Properties predicted by machine learning for known or invented materials (not calculations).

Within ML-r2SCAN with HSE06 band edges, Ti2Pd3 on AlN(10-10) (remark: this method failed a lab check) is found to have a hole barrier of 3.01 eV.
Within ML-r2SCAN with HSE06 band edges, the AlAs(001)–PtSn2 interface (remark: this method failed a lab check) is found to have a hole barrier of 1.03 eV.
the InAs(110)–HfN interface was studied in ML-r2SCAN with HSE06 band edges (remark: this method failed a lab check), where its hole barrier equals 0.71 eV.
Within ML-r2SCAN with HSE06 band edges, Nb3Ga on CdS(10-10) (remark: this method failed a lab check) is found to have a hole barrier of 1.96 eV.
Within ML-r2SCAN with HSE06 band edges, the c-BN(110)–ZrPd3 interface (remark: this method failed a lab check) is found to have a hole barrier of 2.99 eV.
the Ge(110)–ZrMo2 interface was studied in ML-r2SCAN with HSE06 band edges (remark: this method failed a lab check), where its hole barrier equals 0.16 eV.
Within ML-r2SCAN with HSE06 band edges, the CdS(10-10)–PdPb2 interface (remark: this method failed a lab check) is found to have a hole barrier of 1.83 eV.
Within ML-r2SCAN with HSE06 band edges, the F-terminated diamond(110)–VZn3 interface (remark: this method failed a lab check) is found to have a hole barrier of 4.36 eV.
Within ML-r2SCAN with HSE06 band edges, the 4H-SiC(000-1)–Au3Zn interface (remark: this method failed a lab check) is found to have a hole barrier of 1.61 eV.
Within ML-r2SCAN with HSE06 band edges, the ZnSe(110)–ZrH interface (remark: this method failed a lab check) is found to have a hole barrier of 1.70 eV.
the InGaAs2(001)–TiSb interface was studied in ML-r2SCAN with HSE06 band edges (remark: this method failed a lab check), where its hole barrier equals 0.67 eV.
the InAlAs2(001)–ErAu2 interface was studied in ML-r2SCAN with HSE06 band edges (remark: this method failed a lab check; 4f levels left out), where its hole barrier equals 1.07 eV.
Within ML-r2SCAN with HSE06 band edges, the Si(110)–Sc3In interface (remark: this method failed a lab check) is found to have a hole barrier of 0.85 eV.
Within ML-r2SCAN with HSE06 band edges, the Si(111)–LaPd3 interface, with F segregation (remark: this method failed a lab check) is found to have a hole barrier of 0.50 eV.
the ZnO(10-10)–LaSe interface was studied in ML-r2SCAN with HSE06 band edges (remark: this method failed a lab check), where its hole barrier equals 2.64 eV.
Within ML-r2SCAN with HSE06 band edges, the GaN(000-1)–Hf5Ga3 interface (remark: this method failed a lab check) is found to have a hole barrier of 2.59 eV.
the Si(110)–Fe3Si interface, with Ca segregation was studied in ML-r2SCAN with HSE06 band edges (remark: this method failed a lab check), where its hole barrier equals 0.82 eV.
Within ML-r2SCAN with HSE06 band edges, NbPt2 on InP(110) (remark: this method failed a lab check) is found to have a hole barrier of 0.99 eV.
the BeTe(110)–YPt3 interface was studied in ML-r2SCAN with HSE06 band edges (remark: this method failed a lab check), where its hole barrier equals 0.61 eV.
the SiGe(100)–TaGe2 interface was studied in ML-r2SCAN with HSE06 band edges (remark: this method failed a lab check), where its hole barrier equals 0.33 eV.
the Si(111)–TiNiGa interface was studied in ML-r2SCAN with HSE06 band edges (remark: this method failed a lab check), where its hole barrier equals 0.70 eV.
Within ML-r2SCAN with HSE06 band edges, Pt2Sn3 on AlN(000-1) (remark: this method failed a lab check) is found to have a hole barrier of 2.34 eV.
Within ML-r2SCAN with HSE06 band edges, the AlN(000-1)–Zr2Si interface (remark: this method failed a lab check) is found to have a hole barrier of 3.59 eV.
the O-terminated diamond(111)–NiSb2 interface was studied in ML-r2SCAN with HSE06 band edges (remark: this method failed a lab check), where its hole barrier equals 1.42 eV.